1. Ta2PtPdMn2 (No. 3): ML-DFT (r2SCAN) 44 component of the elastic stiffness tensor in Voigt notation 86 GPa
2. Ba2SrV2Si4O14 (P1): ML-r²SCAN+U bulk-to-shear modulus ratio 2.0
3. YAs2P3 (No. 11): ML-DFT (r2SCAN) real part of the dielectric function at 633 nm 17
4. AlV2Ti (No. 129): ML-DFT (r2SCAN) unscreened free-carrier plasma energy ħω_p 2.8 eV
5. HgMnZr (No. 62): ML-DFT (r2SCAN) largest spin magnetic moment in an atom-centered sphere 3.9 μB
6. Lu2Si2O7 (C2/m), (20-1) surface, from the bulk band edges: ML-DFT (r2SCAN) electron affinity (EA) 1.9 eV
7. Y3La2Ca2 (No. 65): ML-DFT (r2SCAN) product of bulk resistivity and mean free path (ρ0λ) along the optimal axis 22 ×10⁻¹⁶ Ω m²
8. In3YYbTe3 (No. 123): ML-DFT (r2SCAN) reflectance at 633 nm 42 %